Estimates from a network trained on simulations for materials that may not exist:

With ML-r²SCAN, we obtain for Pd3Hf on amorphous SiO2 (remark: a learned potential made the glass) a unrelaxed work of separation of 0.67 J/m².
With ML-r²SCAN, we obtain for Cu4Y3Si4 in Pmmn a plasma frequency of 3.02 eV.
With ML-r²SCAN, we obtain for Rb2BaZr3V4O14 in C2/m a hole mass of 11.9 m_e.
Calculations on Ge2SbIrS2 in C2 with ML-r2SCAN+D4 yield a bulk modulus of 98 GPa.
Calculations on Fm-3m ZrC(100) covered by I4/mmm TiAl3(101) with ML-r2SCAN+rVV10 (remark: this method failed a lab check) yield a work of separation of 2.71 J/m².
With ML-r²SCAN, we obtain for Bi2Sr3YO9 in P63/mmc a plasma frequency of 1.46 eV.
With ML-r2SCAN+rVV10, we obtain for Hf5H7N3OSe2 in P-1 a bulk modulus of 70 GPa.
With ML-r2SCAN+rVV10, we obtain for BiRbOS in R3m a formation energy of -1.21 eV/atom.
Calculations on C5H8N2O in P-1 with ML-B3LYP yield an electronic permittivity of 2.53.
Calculations on a-Fe–K–B (77 at.% Fe, 6 at.% K and 17 at.% B) with ML-r²SCAN (remark: a learned potential made the glass) yield a density of 6.60 g/cm³.
Calculations on the Cl_O defect in ZnMgO2 in R-3m with ML-HSE (remark: further charges may be stable) yield a transition level above valence band (+1/0) of 4.52 eV.
With ML-r²SCAN, we obtain for RaSrSe2 in Cmmm a predicted band gap of 2.47 eV.
Calculations on the (131) face of Ta5ScN6 in C2/m with an ML model of the study of adsorption in HSE06 (starting from r2SCAN's structures) yield an adsorption energy of CO by HSE06 of -1.50 eV.
Calculations on the (100) face of Pt2Cd2O7 in Fd-3m with ML-GGA-PBEsol yield a work function of 6.06 eV.
Calculations on the (100) face of InPt4Cs5 in I-4 with ML-r²SCAN yield a surface energy of 0.21 J/m2.
With an ML model of the study of adsorption in HSE06+D4 (starting from r2SCAN's structures), we obtain for the (100) face of Te8Ag4In in I4/mmm an adsorption energy of Cl by HSE06+D4 of -0.14 eV.